CuErSe<sub>2</sub> [P3m1]; ML-HSE06 (remark: 4f levels left out); estimated electronic band gap 2.03 eV
ordered Mg<sub>2</sub>PI<sub>0.5</sub>Br<sub>0.5</sub> [I-4]; ML-HSE06; estimated electronic band gap 2.92 eV
(NH<sub>4</sub>)<sub>2</sub>HPO<sub>3</sub>·H<sub>2</sub>O [P2<sub>1</sub>/c]; ML-HSE06; estimated electronic band gap 6.83 eV
ScAg4I6Cl [P31m]; ML-HSE06; estimated electronic band gap 2.86 eV
C12H15CuN3O5 [P-1]; ML-HSE06; estimated electronic band gap 3.78 eV
InNa<sub>3</sub>K<sub>2</sub>O<sub>4</sub> [Pnnm]; ML-HSE06+D3; estimated electronic band gap 3.51 eV
SrCa3S4 [R-3m]; ML-HSE06; estimated electronic band gap 3.33 eV
ordered Rb<sub>0.5</sub>Li<sub>0.5</sub>NH<sub>2</sub> [Pnma]; ML-HSE06; estimated electronic band gap 3.95 eV
Gd<sub>2</sub>RaO<sub>4</sub> [Pnma]; ML-HSE06; estimated electronic band gap 4.61 eV
CsKAl2Cl8 [R-3]; ML-HSE06; estimated electronic band gap 7.01 eV
KRb3Ta2I12 [I-4m2]; ML-HSE06; estimated electronic band gap 1.08 eV
TeSb [P2<sub>1</sub>/c]; ML-HSE06; estimated electronic band gap 0.43 eV